Estimated by a model fitted to DFT

MgTiO3(0001) with a CaSnF6(01-12) overlayer was studied in ML-estimated r2SCAN+rVV10, where its W_sep equals 0.58 J m⁻².

K2Se(110) with a TaN(10-11) (P-62m) overlayer was studied in ML-estimated r2SCAN+rVV10 (remark: this method failed a lab check: work of separation), where its W_sep equals 1.14 J m⁻².

HfSiS(001) with a Cu6Sn5(001) overlayer was studied in ML-estimated r2SCAN+rVV10, where its W_sep equals 0.7 J m⁻².

Within ML-estimated r2SCAN+rVV10, MnBi(10-10) with a TaS2(0001) overlayer is found to have a W_sep of 0.6 J m⁻².

R-3m As(0001) on R-3m Bi2Te3(0001) was studied in ML-estimated r2SCAN+rVV10 (remark: this method failed a lab check: work of separation), where its W_sep equals 0.26 J m⁻².

VH2(110) with a Nb3Si2(110) overlayer was studied in ML-estimated r2SCAN+rVV10, where its W_sep equals 3.28 J m⁻².

Within ML-estimated r2SCAN+rVV10, PtTe(0001) with a Pt2B(0001) overlayer is found to have a W_sep of 1.99 J m⁻².

Within ML-estimated r2SCAN+rVV10, I41/amd WB(001) on F-43m ZrCoBi(100) (remark: this method failed a lab check: work of separation) is found to have a W_sep of 3.13 J m⁻².

Within ML-estimated r2SCAN+rVV10, AlF3(01-12) with a Nb5Ge3(110) overlayer (remark: this method failed a lab check: work of separation) is found to have a W_sep of 0.75 J m⁻².

Ibam Ba2ZnBi2(110) on P-3m1 CaZn2As2(0001) was studied in ML-estimated r2SCAN+rVV10, where its W_sep equals 0.7 J m⁻².

Fm-3m Cu(110) on Pcca BiGaO3(001) was studied in ML-estimated r2SCAN+rVV10 (remark: this method failed a lab check: work of separation), where its W_sep equals 1.14 J m⁻².

LaPt2(100) with a ThP(100) overlayer was studied in ML-estimated r2SCAN+rVV10, where its W_sep equals 2.15 J m⁻².

Ce(111)/ZnWO4(010) (wolframite type) was studied in ML-estimated r2SCAN+rVV10 (remark: this method failed a lab check: a work of adhesion's change between two substrates), where its W_sep equals 2.04 J m⁻².

Within ML-estimated r2SCAN+rVV10, Na(100) with a V3B2(100) overlayer is found to have a W_sep of 1.55 J m⁻².

Within ML-estimated r2SCAN+rVV10, SrSb2O6(10-11) with a SrZnF4(112) overlayer is found to have a W_sep of 1.37 J m⁻².

Within ML-estimated r2SCAN+rVV10, Fd-3m ScNi2(100) on Fd-3m Lu2Ti2O7(100) (remark: this method failed a lab check: work of separation) is found to have a W_sep of 2.75 J m⁻².